Surrogate-model predictions

1. wurtzite BeO, Zn on Be's site next to interstitial Co: ML-estimated HSE06 (remark: shallow levels aren't counted) ε(+3/+2) above the valence band maximum 0.59 eV
2. α-Al2O3, Be substituting for Al beside Al replacing an O atom: ML-estimated HSE06 (remark: shallow levels aren't counted) -1/-2 ionization level above the VBM 5.53 eV